Machine-learning estimates, not calculations

surrogate r2SCAN+rVV10 run on cubic V(110) covered by orthorhombic FeAl₆(001) finished: ideal work of separation = 3.82 J/m²